# Values estimated by a neural network for materials that may not exist

[ML-DFT (r2SCAN)] Sr₁₂MnCu₂Sn₃Au₆ in No. 51: plasma frequency = 2.21 eV
[ML-DFT (r2SCAN)] MgTi₂Al₂Cu₄Si in No. 139: plasma frequency = 3.49 eV
[ML-DFT (r2SCAN)] HfCrB₄ in No. 55: plasma frequency = 2.43 eV
[ML-r2SCAN+rVV10] Cu3AlP2 in P3m1: plasma frequency = 2.16 eV
[ML-DFT (r2SCAN)] La5Th5Si2Ge2Te2 in I4/mcm: plasma frequency = 2.56 eV
[ML-DFT (r2SCAN)] HfThP8 in P-31c: plasma frequency = 2.13 eV
[ML-DFT (r2SCAN)] CaZnAl3 in I4mm: plasma frequency = 4.74 eV
[ML-r2SCAN+rVV10, from the Fermi surface] Ba₇Sc₂Bi₂Se₆ in No. 166: mean plasma frequency = 1.49 eV
[ML-r2SCAN, from the Fermi surface] La3Pd2Cu4 in C2/m: mean plasma frequency = 3.95 eV
[ML-DFT (r2SCAN)] Sr₂Zr₂As in No. 12: plasma frequency = 1.79 eV
[ML-DFT (r2SCAN)] Gd₁₀Ti₈O₃ in No. 191: plasma frequency = 1.57 eV
[ML-DFT (r2SCAN)] Sc5PdAl4 in P4/mmm: plasma frequency = 3.22 eV
[ML-DFT (r2SCAN)] Ba₃LaMg₁₈Pd₂ in No. 191: plasma frequency = 2.89 eV
[ML-DFT (r2SCAN)] Nb6Si in R-3m: plasma frequency = 3.89 eV
[ML-DFT (r2SCAN)] HfZrInC in No. 187: plasma frequency = 3.80 eV
[ML-DFT (r2SCAN)] Hf₃TaIn₂ in No. 42: plasma frequency = 3.16 eV
[ML-r2SCAN+rVV10] Y₆Mn₁₀ZnSb₅ in No. 107: plasma frequency = 1.43 eV
[ML-r2SCAN, from the Fermi surface] TaMn₂Al₅ in No. 139: mean plasma frequency = 3.27 eV
[ML-DFT (r2SCAN)] Ni6GaAs in P4/mmm: plasma frequency = 2.15 eV
[ML-DFT (r2SCAN)] Ba₂Ca₂Mg₃Al₄Cu₂ in No. 62: plasma frequency = 2.37 eV
[ML-DFT (r2SCAN)] Ag₈In₂Ga₃ in No. 10: plasma frequency = 5.96 eV
[ML-DFT (r2SCAN)] Ti₆AlBi in No. 187: plasma frequency = 1.81 eV
[ML-DFT (r2SCAN)] LaYSc4 in R3m: plasma frequency = 2.28 eV
[ML-DFT (r2SCAN)] Sc9Os6Te2 in P4mm: plasma frequency = 2.76 eV